Predictions of a model fitted to DFT for known or invented materials (not first-principles results):

| Formula | Space group | Case | Method | Result |
|---|---|---|---|---|
| Ru$_{6}$U$_{2}$B | Fm$\bar{3}$m, #225 | (111) surface plane | ML-DFT-r2SCAN | r²SCAN ΔE$_{ads}$(H) -0.97 eV |
| AuCu | I4$_{1}$/acd, #142 | (001) surface plane | ML-RPBE | OH adsorption energy using the revised PBE functional of Hammer, Hansen and Nørskov 0.85 eV |
| Cu2BeTe3 | Cmc21 | (110) surface | an ML model of the study of adsorption in HSE06 (starting from r2SCAN's structures) | E$_{ads}$(S) from HSE06 0.23 eV |
| MoO$_{2}$ | P6$_{3}$/mmc, #194 | (0001) surface plane | ML-DFT-r2SCAN | r²SCAN ΔE$_{ads}$(H) 1.25 eV |